ML-r2SCAN+U predicts that Al3CrO6 in Pc, monoclinic (at T = 300 K) has a median speed (heat carriers) of 5.71 km/s.
ML-r2SCAN predicts that La3Y21P8 in Pnma, orthorhombic has a rms Fermi velocity of 1.57 ×10⁵ m/s.
ML-r2SCAN+U shifted to the HSE06 gap gives TaSb4C3O16 in C2/c a refractive index at long wavelengths of 2.00.
ML-r2SCAN predicts that K2Tl3PuO6 in C2/m, monoclinic has a distance to the next valence band of its spin of 0.307 eV.
ML-r2SCAN+rVV10 with HSE06 band edges gives a Sr3P4 (010)/BaAgSb (0001) junction, coincidence cell 2 a conduction offset (film less substrate) of -0.21 eV.
ML-r2SCAN+rVV10 shifted to the HSE06 gap gives C12H18CuN4O4 in P21, monoclinic a predicted onset above band gap of 0.154 eV.
ML-r2SCAN+U shifted to the HSE06 gap predicts that V14Ge3Mo8O41 in P21/m, monoclinic has a refractive index at 589 nm of 2.53.
ML-r2SCAN gives Ca2NiRuSn4 in Amm2, orthorhombic a formation energy with spin-orbit coupling of -0.46 eV/atom.
ML-r2SCAN gives Mg4Co2InZn in P-6m2 a width of hyperbolic range of 0.000 eV.
ML-r2SCAN gives Hf7Zn4Cu8Au7 in I-4m2, tetragonal a rms Fermi velocity of 3.95 ×10⁵ m/s.
ML-r2SCAN predicts that Na2Ge2S5 in Cmcm, orthorhombic has an electron mass (along c) of 1.04 m_e.
ML-r2SCAN gives Ca3Pt8Cu in R3m, rhombohedral an interband ε2 (1.5 eV) of 26.2.